calcium pyrovanadate (Ca₂V₂O₇) in C2/m, substitutional Fe impurity at the vanadium site (Fe_V) by ML-r2SCAN with HSE06 band edges (remark: further charges may be stable) => charge-state transition level (0/−) referenced to the VBM 2.58 eV
film of AuGa on Si(110), with Li segregated at the interface by ML-r²SCAN => interfacial energy per unit area (γ_int) 0.51 J m-2
Cu₃GeSe₂S₂ in P31m by ML-r2SCANh => predicted VBM–CBM gap 0.00 eV
CuZn(110)/ScPO₄(100) by ML-r2SCAN+rVV10 (remark: this method failed a lab check) => interfacial work of separation 0.55 J m-2